Estimates for ideal, clean interfaces

compound & theory & remark & result \\
\hline
AlAs(110) deposited on AgInS2(110) & ML-r2SCAN+rVV10 & - & ideal work of separation (W_sep) 1.6 J m-2 \\
Fm-3m Ag(100) on R-3m Bi(0001) & ML-r2SCAN+rVV10 & - & ideal work of separation (W_sep) 0.99 J m-2 \\
P63mc CdS(10-10) on Pm-3m KZnF3(100) & ML-r2SCAN+rVV10 & - & ideal work of separation (W_sep) 0.63 J m-2 \\
K(100) deposited on Be(0001) & ML-r2SCAN+rVV10 & - & ideal work of separation (W_sep) 0.93 J m-2 \\
Os(0001) on YB-terminated aluminium diboride-structured YB2(11−21) & ML-r2SCAN+rVV10 & this method has passed no lab check, and failed one on pairs that react & separation work 4.66 J m-2 \\
hexagonal NbN(10-10) deposited on KLaS2(10-14) & ML-r2SCAN+rVV10 & this method failed a lab check: work of separation & ideal work of separation (W_sep) 0.62 J m-2 \\
Fm-3m PaN(111) on Pnma LaLuO3(001) & ML-r2SCAN+rVV10 & this method failed a lab check: work of separation & ideal work of separation (W_sep) 2.16 J m-2 \\
Mg(10-10) deposited on BiCuS2(001) & ML-r2SCAN+rVV10 & this method failed a lab check: work of separation & ideal work of separation (W_sep) 1.37 J m-2 \\